Estimated by a model fitted to DFT

α-quartz SiO2 [P3221], Cd_Si-Li_Si pair by estimated HSE06 => binding energy associated with Cd_Si(-1) + Li_Si(-1) → Cd_Si–Li_Si(-2) 1.61 eV
β-Ga2O3, C on O's site next to interstitial F by ML-predicted HSE06 => binding energy (positive if they attract) (C_O(0) + F_i(-1) → C_O–F_i(-1)) 0.61 eV
hexagonal La2O3 [P-3m1], complex of an Al_La substitution and a Mg_La substitution by surrogate HSE06 => fixed-charge binding energy for Al_La(-1) + Mg_La(-1) → Al_La–Mg_La(-2) -0.03 eV
baddeleyite-type HfO2, interstitial N next to interstitial Ni by estimated HSE06 => binding energy of the neutral pair 1.73 eV
TaC, Lu(Ta) diffusing via V(Ta), rock-salt by ML-estimated r2SCAN => migration energy 4.86 eV
cubic BAs [F-43m], interstitial Mn atom and substitutional Mn on the B site side by side by ML-predicted HSE06 => reaction energy gain for Mn_B(0) + Mn_i(+1) → Mn_B–Mn_i(+1) 0.67 eV
HfZrO4 [Pc], Li substituting for Hf paired with a N atom occupying an O site, an ordered alloy by ML-estimated HSE06 (remark: shallow levels aren't counted) => position of the +1/0 level above the VBM 2.31 eV
WS2 [P63/mmc], 0 state of Sn atom at an interstitial site, bulk 2H by surrogate r2SCAN => migration energy 1.19 eV